{"compound": "TaB/Si(100)", "method": "ML-r2SCAN with HSE06 band edges", "remark": "this method failed a lab check", "barrier height Φ_Bn [eV]": 0.5}
{"compound": "Y2Ti9InB8C4", "space_group": "#146", "method": "ML-r2SCAN", "modulus of elasticity in shear [GPa]": 145}
{"compound": "Tl3InO6", "space_group": "Ia-3", "method": "ML-r2SCAN", "bulk modulus [GPa]": 137}
{"compound": "BaSr2PbCl8", "space_group": "#47", "system": "Cl vacancy defect", "method": "ML-r2SCAN+rVV10 with HSE06 band edges", "remark": "further charges may be stable", "(-1/0) level relative to the valence band maximum [eV]": 4.6}
{"compound": "HgGe7Sb7AsS20", "space_group": "P4/nmm", "method": "ML-r2SCAN", "predicted band-gap energy [eV]": 0.8}
{"compound": "(100)-oriented ZrGeSi surface", "space_group": "#43", "method": "ML-RPBE", "DFT-RPBE adsorption energy E_ads of H [eV]": -0.1}
{"compound": "CsAlTeS", "space_group": "#9", "method": "ML-r2SCAN+rVV10", "m_h* [m_e]": 1.5}
{"compound": "SrHf2SnO6", "space_group": "#58", "method": "ML-DD-r2SCANH with spin-orbit coupling", "predicted band-gap energy [eV]": 4.0}
{"compound": "amorphous Ge38P11Te26Se25", "method": "ML-r2SCAN", "remark": "a learned potential made the glass", "static dielectric constant": 21}
{"compound": "Sr4BiGaO", "space_group": "#29", "method": "ML-r2SCAN and r2SCAN+rVV10", "static dielectric constant": 20}
{"compound": "LaTaO4(001) (P21/c)/CaF2(110) (Fm-3m) heterointerface", "method": "ML-r2SCAN+rVV10 with HSE06 band edges", "valence band lineup (LaTaO4 measured from CaF2) [eV]": 2.8}
{"compound": "LaAl0.25Y0.75O3/CaZr0.75Ti0.25O3 on KTa0.5Nb0.5O3(001)", "method": "an ML model of a dielectric-dependent hybrid with spin–orbit coupling", "remark": "this method failed a lab check", "conduction band lineup (CaZr0.75Ti0.25O3 measured from LaAl0.25Y0.75O3) [eV]": -2.1}